Surrogate-model predictions

With estimated r2SCAN+rVV10, we obtain for hexagonal GaN (112̄0) on K₃P (101̄0) a work of separation of 0.76 J/m².
With estimated r2SCAN+rVV10, we obtain for Pt (110) on CoSi₂ (110) a work of separation of 4.8 J/m².
With estimated r2SCAN+rVV10, we obtain for Ti (0001) on Ni₃B (010) a work of separation of 5.86 J/m².
Calculations on Fm-3m NdS(100) on Pm-3m YMg(110) with estimated r2SCAN+rVV10 yield a work of separation of 1.19 J/m².
With estimated r2SCAN+rVV10, we obtain for K (110) on top of Sn-ended Ti₂SnC (0001) (remark: this method has passed no lab check, and failed one on pairs that react) a work of separation of 1.32 J/m².
Calculations on P63/mmc Nd(0001) on Pm-3m MgAg(100) with estimated r2SCAN+rVV10 yield a work of separation of 2.11 J/m².
Calculations on P63/mmc RhTe(10-10) on Fm-3m Li3Sb(110) with estimated r2SCAN+rVV10 (remark: this method failed a lab check: work of separation) yield a work of separation of 0.77 J/m².
With estimated r2SCAN+rVV10, we obtain for V₃Sb (100) on NiB (111) a work of separation of 3.63 J/m².